Predictions of a model fitted to DFT for known or invented materials (not simulated directly).

ML-r²SCAN gives SrCaTiNb2PdO11 (P-1) a hole density-of-states effective mass of 6.9 m_0. ML-r2SCAN+rVV10 shifted to the HSE06 gap predicts that FrSbS2 (C2/c) has an estimated energy difference ΔE (absorption onset minus band gap) of 0.191 eV. ML-r²SCAN predicts that IrCo2Ga3 (P4/mmm) has an elastic tensor component C66 of 113.6 GPa. ML-r2SCAN with HSE06's shift predicts that amorphous SiN0.852 (density 1.882 g/cm³) (remark: a learned potential made the glass; this method failed a lab check) has a refractive index (633 nm) of 2.312.